Estimates, from a fitted model

compound | ML-estimated fundamental gap [eV]
Sr0.3Ba0.7Cd2P2: 1.33
Cs6Ce3SbS10: 2.30
BaLi0.06H1.94I2O7: 4.18
Cs3Sb1.84As0.16Br9: 2.45
HfO1.98S0.02: 5.67
Pb3Sc2Cu2S2O5: 1.96
MgHfCdS4 (space group Ama2, no. 40): 2.55
Cd0.1Hg2.9AsS4Cl: 2.43
Ba0.92Sn0.08Br2: 5.03
Zr0.4Nd0.6O1.9: 4.82
Ho0.9Gd0.1PO4: 8.25
CsZrSe5: 1.61
Ca0.81Cd0.19O: 4.68
Cd0.05Pb0.95S: 0.57
Nd3Dy13O24: 4.99
K0.04Cs0.96N3: 5.24
Zn2GaTaN4: 3.04
La3Ga5O12 (space group Ia-3d): 4.40
Sr2CdSeO6 (space group P21/c, no. 14): 3.73
Ge0.9Ti0.1I4: 1.77
AsPbSe3 (space group P21/c, no. 14): 1.25
Cs0.04Cu1.96S4MnGe: 2.21
Rb2Al2Br6 (space group I4/m, no. 87): 4.09
EuHgGeSe3.6S0.4: 2.03
SiAg8Se6: 1.09
Na2MnF6: 3.40
lead chloride iodide (PbICl): 3.15
Er2.25Pr0.75Mg0.5SiS7: 2.64
Rb3Bi0.46Sb1.54Br9: 2.36
Mg2Sn0.45Si0.55: 0.54
PBiSO: 1.72
Ba3As2Te7: 0.77